monoclinic Sr₂(CN₂)Cl₂ (C2/m, #12) | ML-r²SCAN shifted to the HSE06 gap | index of refraction at 589 nm: 1.8
CsLiSrF4 (C2/m) | ML-r²SCAN shifted to the HSE06 gap | index of refraction at 589 nm: 1.5
hexagonal K₃BSe₃ (P6₃/m, #176) | ML-r²SCAN shifted to the HSE06 gap | index of refraction at 589 nm: 2.0
monoclinic La(SeH)₂Br (P2₁/m, #11) | ML-r²SCAN shifted to the HSE06 gap | index of refraction at 589 nm: 2.3
rhombohedral Cs₂Hf(BO₃)₂ (R-3m, #166) | ML-r²SCAN shifted to the HSE06 gap | index of refraction at 589 nm: 1.8
orthorhombic CeTl₂FeBr₈ (Pnna, #52) | ML-r²SCAN+U+rVV10 shifted to the HSE06 gap | index of refraction at 589 nm: 2.3
orthorhombic C₆H₁₂CuN₂O₈ (Fdd2, #43) | ML-r²SCAN+rVV10 shifted to the HSE06 gap | index of refraction at 589 nm: 1.6
rhombohedral Li₂Mg₃Ge₂Te₆ (R-3m, #166) | ML-r²SCAN+rVV10 shifted to the HSE06 gap | index of refraction at 589 nm: 4.6
triclinic LiGa₂Br₈ (P-1, #2) | ML-r²SCAN+U+rVV10 shifted to the HSE06 gap | index of refraction at 589 nm: 2.0
Y3NbFe4O20 (Pm) | ML-r²SCAN shifted to the HSE06 gap | index of refraction at 589 nm: 2.2
triclinic C₇H₁₀In₃FNO₁₂P₃ (P-1, #2) | ML-r²SCAN+rVV10 shifted to the HSE06 gap | index of refraction at 589 nm: 1.7
monoclinic K₂TlRhO₄ (P2/m, #10) | ML-r²SCAN shifted to the HSE06 gap | index of refraction at 589 nm: 2.5
rhombohedral Na₂LiBiBr₆ (R3, #146) | ML-r²SCAN shifted to the HSE06 gap + SOC | index of refraction at 589 nm: 2.1
rhombohedral Ca₂Lu₉Hf₇Rh₃O₃₄ (R-3, #148) | ML-r²SCAN shifted to the HSE06 gap | index of refraction at 589 nm: 2.1
Sr3Ca5Mn5Ti3O24 (P1) | ML-r²SCAN+U shifted to the HSE06 gap | index of refraction at 589 nm: 2.7
Sc4Ti5Li4O22 (C2/m) | ML-r²SCAN+U shifted to the HSE06 gap | index of refraction at 589 nm: 2.0